Within ML-r2SCAN+rVV10, cubic In4SbTe8 (F-43m) is found to have a formation enthalpy of -0.25 eV per atom.

Within ML-r2SCAN+rVV10 with HSE06 band edges, a sulfur antisite on the bismuth site in orthorhombic Bi5Cu2K3S10 (Pnnm) (Δμ at the growth limit of lowest defect ΔH_f) (remark: further charges may be stable) is found to have a midgap formation energy of 1.29 eV.

monoclinic AlBiSe2 (C2/c) was studied in ML-r2SCAN+rVV10, where its ħω_p equals 4.58 eV.

Within ML-r2SCAN+rVV10, Na6La3Np2Sc3S16 (I4/mmm) is found to have an effective mass (holes) of 7.6 mₑ.

Within ML-HSE06+SOC, an In0.3125Al0.25Ga0.4375As0.25P0.75/In0.25Al0.0625Ga0.6875P heterostructure (substrate: In0.125Ga0.875P(001)) (remark: this method failed a lab check) is found to have a barrier height for holes going from In0.3125Al0.25Ga0.4375As0.25P0.75 to In0.25Al0.0625Ga0.6875P of 0.13 eV.

Within ML-DFT-r2SCAN, cubic Ir3V (Pm-3m) is found to have a bulk elastic modulus of 348 GPa.

NbN(100)/ML WSi2N4 was studied in ML-r2SCAN+rVV10 with HSE06 band edges (remark: this method failed a lab check), where its n-type barrier height equals 0.07 eV.

Within ML-DFT-r2SCAN, monoclinic B6Be2O15Zn4 (C2/c) (remark: without LO-TO splitting) is found to have a highest optical phonon frequency at Γ of 1240 1/cm.

amorphous Ge0.6Si0.4O2 on monolayer WS2 was studied in ML-r2SCAN with hybrid band edges (remark: a learned potential made the glass; this method failed a lab check), where its electron tunneling barrier equals 1.22 eV.

orthorhombic Hf2N3Nb (Pnma) was studied in ML-DFT-r2SCAN, where its ħω_p equals 5.92 eV.

Within ML-r2SCAN+rVV10, monoclinic ordered CaSn0.5Ge0.5Se2 (P2/m) (temperature: 300) is found to have a direction-averaged phonon thermal conductivity of the isotopically pure crystal at 300 K from the Boltzmann transport equation with r2SCAN of 1.50 W m⁻¹ K⁻¹.

orthorhombic GaO19Pa4ScSr6 (Pnma) was studied in ML-DFT-r2SCAN, where its ε_s equals 22.0.

glassy antimony-tellurium-selenium (23 at.% Sb, 9 at.% Te and 68 at.% Se) was studied in ML-r2SCAN+D3 (remark: a learned potential made the glass), where its form. energy equals -0.05 eV per atom.

tetragonal CS3Se2Si2 (I-4m2) (temperature: 300) was studied in ML-r2SCAN+rVV10, where its direction-averaged phonon thermal conductivity of the isotopically pure crystal at 300 K from the Boltzmann transport equation with r2SCAN equals 6.1 W m⁻¹ K⁻¹.

Within ML-r2SCAN+rVV10, amorphous Fe43Ga24In18Sn15 oxide (remark: a learned potential made the glass) is found to have a Young's modulus (Y) of 112 GPa.

Within ML-r2SCAN+U+rVV10, trigonal Cl6RbSrV (P312) is found to have an electron band mass of 15.3 mₑ.

Within ML-r2SCAN+rVV10, hexagonal Mo2GaC(10-10)/cubic Ge(111), lattice match 3 (remark: this method failed a lab check) is found to have a work of separation of 1.71 J m⁻².

Within ML-DFT-r2SCAN, ZrTiNi2Co4 (P4mm) is found to have an estimated energy band gap of 0.00 eV.

Within ML-r2SCAN+rVV10, glassy Al32.6B10.1Si1.3O34.1N21.8 (remark: a learned potential made the glass) is found to have a Young's modulus (Y) of 169 GPa.

glassy Zr28.2La4.1Si1.7O66 was studied in ML-r2SCAN with HSE06's shift (remark: a learned potential made the glass; this method failed a lab check), where its estimated Tauc-plot optical bandgap equals 5.18 eV.

Within ML-r2SCAN+rVV10, monolayer WS2 on Ta2Se is found to have an unrelaxed work of adhesion of 0.34 J m⁻².

Within ML-r2SCAN+rVV10, AuIn2(111)/ML arsenene is found to have an unrelaxed work of adhesion of 0.49 J m⁻².

Within ML-DFT-r2SCAN, the (2 0 -1) monoclinic Hf2In3Rh surface (P21/m) is found to have a work function of 4.27 eV.

Within ML-r2SCAN+rVV10, Cu(001) on a Mo-terminated MoC(0001) substrate (remark: this method failed a lab check) is found to have a work of separation of 4.02 J m⁻².

Within ML-DFT-r2SCAN, glassy Si15Mg13.1Sc11.5O60.4 (remark: a learned potential made the glass) is found to have a form. energy of -3.16 eV per atom.

Within ML-DFT-r2SCAN, the Ba3V–amorphous HfO2 interface (remark: a learned potential made the glass) is found to have an unrelaxed W_sep of 2.58 J m⁻².

Within ML-HSE06+SOC, In0.3125Ga0.6875As0.1875Sb0.8125/InAs0.875Sb0.125 on GaP0.1875Sb0.8125(001) (remark: this method failed a lab check) is found to have a barrier height for holes going from In0.3125Ga0.6875As0.1875Sb0.8125 to InAs0.875Sb0.125 of 0.45 eV.

Within ML-DFT-r2SCAN, a neutral fluorine vacancy in tetragonal F3NbO (P42/mnm) (F-rich) is found to have a defect formation energy of 4.86 eV.

Within ML-r2SCAN+rVV10 with HSE06 band edges, a silicon atom occupying an aluminum lattice site in cubic ordered In0.75Al0.25Sb (P-43m) (remark: further charges may be stable) is found to have an E(0/+) - E_VBM of 0.86 eV.

Within ML-DFT-r2SCAN, the (0 1 1) orthorhombic MgNiRh surface (Imma) is found to have a work function of 3.40 eV.

tetragonal Ge4Ir6Zr (P-421m) was studied in ML-r2SCAN+rVV10, where its shear modulus equals 86 GPa.

NaSc5Te8 (F-43m) was studied in ML-r2SCAN+rVV10, where its estimated energy band gap equals 1.19 eV.